1. YIn3Ag4Te8 (P-1), (001) surface: ML-r²SCAN surface energy 0.2 J/m2
2. β-calcium, dilute Ir solute: ML-r²SCAN E_sol relative to the pure solute element -0.2 eV
3. intermetallic MgPd6Tl (No. 107): ML-r²SCAN shear modulus of elasticity 41 GPa
4. C14H15NO (No. 7): ML-HSE estimated E_gap 4.2 eV